These calculated values have been blurred a little, so none is exact.

Modelling helium diffusing interstitially in trigonal silicon dioxide (SiO2) (P3_221, α-quartz, net charge 0) with approximate r²SCAN, one finds that the migration barrier height along [0 0 1] is about 0.22 eV.
The migration energy (Em) for three-dimensional transport for vanadium diffusing interstitially in rhombohedral yttrium oxyfluoride (YOF) (R-3m, rhombohedral, doubly positive, unpaired electrons: 3) (remark: r2SCAN's barrier changed by +0.32 eV from the smaller supercell to the larger, so it may not be converged in the cell's size; In r2SCAN the search met a form with two or more host atoms on other elements' sites, 3.3 eV under the path's top), according to approximate HSE, is 3.7 eV.
Our approximate r²SCAN estimate of the migration barrier height along [0 0 1] for Fe migration by the interstitial mechanism in GeO2 (P3121, α-quartz, charge +3, unpaired electrons: 5) is about 0.13 eV.
We consider gallium diffusing interstitially in tetragonal germanium oxide (GeO2) (P4_2/mnm, rutile, triply positive), for which the approximate r²SCAN migration barrier height along [0 0 1] is 0.18 eV.
With the approximate HSE functional, the (0 0 1) in-plane migration barrier for gold diffusing interstitially in hexagonal gallium(III) nitride (GaN) (P6_3mc, wurtzite, singly positive) works out to about 1.1 eV.
Note that the approximate r²SCAN migration energy (Em) for three-dimensional transport for copper diffusing interstitially in tetragonal titania (TiO2) (I4_1/amd, anatase, doubly positive, unpaired electrons: 1) is 0.9 eV.
The value we adopt for the approximate HSE migration energy (Em) for three-dimensional transport of V_{Y}-mediated Ge_{Y} diffusion in cubic yttrium(III) oxide (Y2O3) (Ia-3, bixbyite, doubly negative) is 2.7 eV.
Density functional theory with approximate HSE puts the migration barrier height along [0 0 1] for beryllium diffusing interstitially in tetragonal hafnium orthosilicate (HfSiO4) (I4_1/amd, zircon-type, doubly positive) at 0.49 eV.
